In2 Se2 Te1 (space group I41md, No. 109), point defect Se_In by ML-r²SCAN+rVV10 with HSE06 band edges (remark: further charges may be stable) => (0/−) defect level above the top of the valence band 0.87 eV
Dy3GaO6 (space group Cmc21), Dy vacancy by ML-r²SCAN with HSE06 band edges (remark: further charges may be stable; 4f levels left out) => (0/−) defect level above the top of the valence band 1.43 eV
Sn(SeO3)2 (space group P21/c), N on O's site by ML-r²SCAN with HSE06 band edges (remark: further charges may be stable) => (0/−) defect level above the top of the valence band 2.30 eV
Al1 Ga3 P4 (space group P-43m, No. 215), point defect Mg_Al by ML-HSE06 (remark: further charges may be stable) => (0/−) defect level above the top of the valence band 0.06 eV
Bi1 Cu2 La1 O2 Se2 (space group P4mm, No. 99), point defect Mg_La by ML-HSE06 (remark: further charges may be stable) => (0/−) defect level above the top of the valence band 0.02 eV
O25 Ta9 V1 (space group I-4, No. 82), point defect N_O by ML-HSE06 (remark: further charges may be stable) => (0/−) defect level above the top of the valence band 1.64 eV
Li6TaNbTe8 (space group P-4m2), Mg on Li's site by ML-r²SCAN+rVV10 with HSE06 band edges (remark: further charges may be stable) => (0/−) defect level above the top of the valence band 2.08 eV
ZnGeAs2 (space group I-42d), As vacancy by ML-r²SCAN with HSE06 band edges (remark: further charges may be stable) => (0/−) defect level above the top of the valence band 0.38 eV
In1 O6 Sn1 Ta1 (space group P321, No. 150), point defect W_Ta by ML-HSE06 (remark: further charges may be stable) => (0/−) defect level above the top of the valence band 4.20 eV
K3Ge(OH)S3·H2O (space group P-1, No. 2), point defect Al_Ge by ML-r²SCAN with HSE06 band edges (remark: further charges may be stable) => (0/−) defect level above the top of the valence band 1.57 eV
Hf1 Mg1 N2 (space group P3m1, No. 156), point defect Nb_Hf by ML-r²SCAN with HSE06 band edges (remark: further charges may be stable) => (0/−) defect level above the top of the valence band 2.90 eV
Lu2 S2 Se1 (space group R-3m, No. 166), point defect S_Se by ML-r²SCAN with HSE06 band edges (remark: further charges may be stable) => (0/−) defect level above the top of the valence band 2.96 eV
B4 Ba1 S7 (space group Pmn21, No. 31), point defect N_S by ML-HSE06 (remark: further charges may be stable) => (0/−) defect level above the top of the valence band 0.40 eV
Ag2 Ca1 S4 Si1 (space group I222, No. 23), point defect V_Ag by ML-HSE06 (remark: further charges may be stable) => (0/−) defect level above the top of the valence band 0.02 eV
Bi1 Nd1 O3 (space group Pmna, No. 53), point defect Tc_Nd by ML-r²SCAN with HSE06 band edges (remark: further charges may be stable; 4f levels left out) => (0/−) defect level above the top of the valence band 2.91 eV
CaPoV2O8 (space group I-4m2), Po vacancy by ML-r²SCAN with HSE06 band edges (remark: further charges may be stable) => (0/−) defect level above the top of the valence band 0.94 eV
Ba3CaSi2 (space group Ibam), K on Ba's site by ML-HSE06 (remark: further charges may be stable) => (0/−) defect level above the top of the valence band 0.00 eV
Ag2Zn3Br8 (space group C2/m), Ag on Zn's site by ML-r²SCAN with HSE06 band edges (remark: further charges may be stable) => (0/−) defect level above the top of the valence band 1.22 eV
Cu2 S3 Si1 (space group P31, No. 144), point defect V_S by ML-r²SCAN with HSE06 band edges (remark: further charges may be stable) => (0/−) defect level above the top of the valence band 1.58 eV
B2 Mg4 O9 (space group P-3c1, No. 165), point defect Sb_O by ML-r²SCAN with HSE06 band edges (remark: further charges may be stable) => (0/−) defect level above the top of the valence band 3.63 eV
SnSe2 (space group R-3m), Se vacancy by ML-HSE06 (remark: further charges may be stable) => (0/−) defect level above the top of the valence band 1.23 eV
Cd1 Mg2 Se4 Zn1 (space group I-42m, No. 121), point defect Li_Mg by ML-r²SCAN+rVV10 with HSE06 band edges (remark: further charges may be stable) => (0/−) defect level above the top of the valence band 0.64 eV
Ag2 Al2 S1 Te3 (space group C2, No. 5), point defect V_Ag by ML-DD-RSH-CAM (remark: further charges may be stable) => (0/−) defect level above the top of the valence band 0.07 eV
Ba1 Cu1 Sc1 Se1 Te2 (space group Cmcm, No. 63), point defect P_Se by ML-r²SCAN+rVV10 with HSE06 band edges (remark: further charges may be stable) => (0/−) defect level above the top of the valence band 0.00 eV